Output of a DFT surrogate for possibly hypothetical materials (not calculations).

| crystal | symmetry | theory | refractive index in the long-wavelength limit |
|---|---|---|---|
| YCrSO6 | P-31c, #163 | ML-r2SCAN+U shifted to the HSE06 gap | 1.9 |
| KThMo7Se2S8 | P21/c | ML-r2SCAN shifted to the HSE06 gap | 3.4 |
| Cs2MgGe2S6 | F-43m, #216 | ML-r2SCAN shifted to the HSE06 gap | 2.0 |
| BiCu3O2(SiO3)2Br | Pmmn, #59 | ML-r2SCAN+rVV10 shifted to the HSE06 gap | 1.9 |
| Ca12RhV7O32 | P1, #1 | ML-r2SCAN shifted to the HSE06 gap | 2.0 |
| Zr2O(PO4)2 (zirconium oxide phosphate) | C2/m, #12 | ML-r2SCAN shifted to the HSE06 gap | 1.8 |
| Na2UF6 | P321 | ML-r2SCAN+U shifted to the HSE06 gap | 1.51 |
| Ra2ScNbO6 | I4/mmm | ML-r2SCAN+U shifted to the HSE06 gap | 2.1 |
| Al8H5NO6 | C2/c, #15 | ML-r2SCAN+rVV10 shifted to the HSE06 gap | 1.8 |
| P2Se3O11 | P21/c, #14 | ML-r2SCAN shifted to the HSE06 gap | 1.8 |
| Ca3Hf2O7 | Ima2, #46 | ML-r2SCAN shifted to the HSE06 gap | 1.9 |
| CCl3Br | Pbca, #61 | ML-r2SCAN+rVV10 shifted to the HSE06 gap | 1.8 |
| K2GeF6 | P2/c | ML-r2SCAN shifted to the HSE06 gap | 1.40 |
| ordered Zn2Si0.75Ge0.25O4 | Pbcm, #57 | ML-r2SCAN+rVV10 shifted to the HSE06 gap | 1.8 |
| Pu2S5 | Pbcn, #60 | ML-r2SCAN shifted to the HSE06 gap | 3.2 |
| Cs2AuI5 | I4mm, #107 | ML-r2SCAN+rVV10 shifted to the HSE06 gap | 2.9 |
| SrGeSO6 | P312, #149 | ML-r2SCAN shifted to the HSE06 gap | 1.7 |
| Cs5TcO4F2 | Amm2 | ML-r2SCAN+rVV10 shifted to the HSE06 gap | 1.7 |
| K9La3Y2Au2Se13 | P213, #198 | ML-r2SCAN+rVV10 shifted to the HSE06 gap | 2.3 |
| Bi6MgO7(PO4)2 | C2, #5 | ML-r2SCAN shifted to the HSE06 gap + spin-orbit coupling | 2.1 |
| K3MgCo2F9 | P4/mmm, #123 | ML-r2SCAN+U shifted to the HSE06 gap | 1.46 |
| Rb7In4Au3Br8 | P63 | ML-r2SCAN+rVV10 shifted to the HSE06 gap | 2.1 |
| Mg2SnO4 (magnesium orthostannate) | P4122, #91 | ML-r2SCAN shifted to the HSE06 gap | 1.8 |
| C6H10P2O2 | P-1 | ML-r2SCAN+rVV10 shifted to the HSE06 gap | 1.7 |
| Tl2MnSiO6 | P-31c, #163 | ML-r2SCAN+U+rVV10 shifted to the HSE06 gap | 2.4 |
| Sr5Ga2Se8 | Cmce | ML-r2SCAN+rVV10 shifted to the HSE06 gap | 2.3 |
| BaCa2P2 | R3m, #160 | ML-r2SCAN+rVV10 shifted to the HSE06 gap | 2.5 |
| BaCd2MgSi2O8 | P21/c, #14 | ML-r2SCAN shifted to the HSE06 gap | 1.8 |
| C6H6CoCuO3V | P-1, #2 | ML-r2SCAN+rVV10 shifted to the HSE06 gap | 2.0 |
| NdBO3 (neodymium orthoborate) | Pm-3m, #221 | ML-r2SCAN shifted to the HSE06 gap | 1.9 |
| Fr2LiScF6 | Fm-3m, #225 | ML-r2SCAN shifted to the HSE06 gap | 1.57 |
| Cs2CaMgSb2 | P-4m2, #115 | ML-r2SCAN+rVV10 shifted to the HSE06 gap | 2.6 |